Estimated by a model fitted to DFT

ML-estimated HSE06 gives a titanium–cobalt defect pair (Ti_Si–Co_C) in 4H-SiC a binding energy (positive if they attract) (Co_C(+2) + Ti_Si(0) → Co_C–Ti_Si(+2)) of 0.89 eV. estimated r²SCAN gives vacancy-assisted diffusion of substitutional arsenic on aluminum sites in Al a migration barrier of 0.83 eV. surrogate HSE06 predicts that an oxygen–germanium defect pair (O_Hf–Ge_Hf) in HfSiO₄ (space group I4₁/amd) (remark: shallow levels aren't counted) has a transition level below conduction band (-3/-4) of 2.19 eV. ML-estimated HSE06 predicts that a manganese–arsenic defect pair (Mn_Al–As_O) in θ-Al₂O₃ (space group C2/m) has a binding energy (positive if they attract) (As_O(-1) + Mn_Al(-1) → As_O–Mn_Al(-2)) of -0.41 eV. ML-estimated HSE06 predicts that a germanium–copper defect pair (Ge_Zr–Cu_Zr) in m-ZrO₂ has a binding energy (positive if they attract) (between neutral defects) of 0.64 eV. ML-HSE06 gives P on Ti's site next to S on O's site in anatase TiO2 (space group I41/amd) a binding energy (positive if they attract) (P_Ti(-1) + S_O(0) → P_Ti–S_O(-1)) of 0.71 eV. ML-HSE06 gives a vacancy–phosphorus defect pair (Va_Ga–P_Ga) in monoclinic Ga₂O₃ (remark: shallow levels aren't counted) a transition level above valence band (0/-1) of 1.6 eV. estimated HSE06 gives a carbon–aluminum defect pair (C_O–Al_Sc) in C-type Sc₂O₃ (remark: shallow levels aren't counted) a transition level below conduction band (+6/+4) of 3.66 eV. surrogate HSE06 gives a zinc–boron defect pair (Zn_Sn–B_Sn) in α-SnO (remark: shallow levels aren't counted) a transition level above valence band (+1/0) of 0.21 eV. ML-predicted r²SCAN gives palladium hopping between interstitial positions in zinc-blende ZnS (doubly positive) a migration barrier of 0.71 eV. ML-HSE06 gives a chlorine–aluminum defect pair (Cl_N–Al_B) in h-BN (space group P6₃/mmc) a binding energy (positive if they attract) (between neutral defects) of 2.27 eV. ML-estimated HSE06 gives Te on Ge's site next to a vacancy of Ge in diamond-cubic Ge (space group Fd-3m) a binding energy (positive if they attract) (Te_Ge(+2) + v_Ge(-1) → Te_Ge–v_Ge(+1)) of 1.75 eV. ML-estimated HSE06 predicts that vacancy-assisted diffusion of substitutional zirconium on cadmium sites in CdTe (net charge 0) has a migration barrier of 1.39 eV. ML-r²SCAN predicts that vacancy-assisted diffusion of substitutional phosphorus on oxygen sites in MgO (singly positive) has a migration barrier of 3.03 eV. ML-predicted HSE06 gives Si on Sn's site next to interstitial N in rutile SnO2 (space group P42/mnm) (remark: shallow levels aren't counted) a transition level above valence band (+3/+2) of 0.65 eV. ML-estimated HSE06 predicts that the complex formed by interstitial vanadium and nitrogen incorporated on the oxygen sublattice in cubic In₂O₃ (remark: shallow levels aren't counted) has a transition level above valence band (+4/+2) of 0.58 eV. ML-estimated HSE06 gives a phosphorus–lithium defect pair (P_Zn–Li_Zn) in ZnO (remark: shallow levels aren't counted) a transition level above valence band (+2/0) of 2.19 eV. estimated HSE06 gives a zirconium–silicon defect pair (Zr_Ga–Si_Ga) in GaAs a binding energy (positive if they attract) (Si_Ga(+1) + Zr_Ga(+1) → Si_Ga–Zr_Ga(+2)) of -0.26 eV. ML-predicted HSE06 gives a sulfur–boron defect pair (S_O–B_Zr) in HfZrO₄ (space group Pc) (an ordered alloy) a binding energy (positive if they attract) (between neutral defects) of 2.69 eV. ML-predicted HSE06 gives a vacancy–magnesium defect pair (Va_Ga–Mg_Ga) in GaN a binding energy (positive if they attract) (Mg_Ga(-1) + v_Ga(+1) → Mg_Ga–v_Ga(0)) of 0.56 eV. ML-HSE06 gives Hf on Si's site next to interstitial Be in α-quartz SiO2 (space group P3221) a binding energy (positive if they attract) (Fermi level at mid-gap) of 0.35 eV. estimated HSE06 gives a fluorine–arsenic defect pair (Fᵢ–As_Hf) in monoclinic HfO₂ (space group P2₁/c) (remark: shallow levels aren't counted) a transition level above valence band (+2/+1) of 0.3 eV. ML-predicted HSE06 predicts that a cobalt–lanthanum defect pair (Coᵢ–La_In) in InP has a binding energy (positive if they attract) (between neutral defects) of 0.15 eV. surrogate r²SCAN gives Na migration by the interstitial mechanism in GaP (space group F-43m) (zinc-blende, charge +1) a migration barrier of 1.03 eV.